Approximate values from a learned model for materials that may not exist (not first-principles results)

Crystal, Symmetry, Theory, Result
InGaP₂ (112) [P4̄m2] [zincblende (110)] on a Sr₂PdO₃ (001) [Immm] substrate, -, ML-r²SCAN+rVV10, d_min (film–substrate) 2.1 Å
triclinic Zr₄Al, P1̄, ML-r²SCAN, DOS at the Fermi level 0.9 per eV per atom
monoclinic Ni₈Ge₂Sb, C2/m, ML-r²SCAN, vl 5.2 km s⁻¹
monoclinic AuGa₄Bi, C2/m, ML-r²SCAN, absorption cross section per unit volume of a small sphere in water from 400 to 700 nm 8.5 μm²/μm³
LaAgTe2, P-421m, ML-r²SCAN+rVV10 and r²SCAN, maximum longitudinal piezoelectric coefficient d33* 7 pC/N
FeNiAu4In2, P4/mmm, ML-r²SCAN, root mean square (RMS) electron velocity on the Fermi surface 6.7 ×10⁵ m/s
monoclinic K₃In₄Bi₄, C2/m, ML-r²SCAN+rVV10, spectral extent of optical hyperbolicity 0.03 eV
cubic Fe₂PdGe, F4̄3m, ML-r²SCAN, spin polarization ratio at the Fermi energy (absolute value) 37 %